PdAg3Zn4 (Pmna)
functional: ML-HSE06
predicted fundamental gap including spin–orbit effects: 0.01 eV

Na3PbF7 (Pmmn)
functional: ML-r2SCAN
predicted fundamental gap including spin–orbit effects: 3.55 eV

Sn3B2S9 (P-42m)
functional: ML-HSE06
predicted fundamental gap including spin–orbit effects: 1.78 eV

Ag3BiAs2S6 (P-1)
functional: ML-HSE06
predicted fundamental gap including spin–orbit effects: 1.74 eV

Mg2HgCd2Se5 (I-4m2)
functional: ML-r2SCANh
predicted fundamental gap including spin–orbit effects: 1.66 eV

PoO(SeO3) (Pmc21)
functional: ML-r2SCAN+rVV10
predicted fundamental gap including spin–orbit effects: 2.68 eV

Ca2AlScO6 (P21/c)
functional: ML-HSE06
predicted fundamental gap including spin–orbit effects: 2.63 eV

Sc2Ir (Pnma)
functional: ML-r2SCAN
predicted fundamental gap including spin–orbit effects: 0.00 eV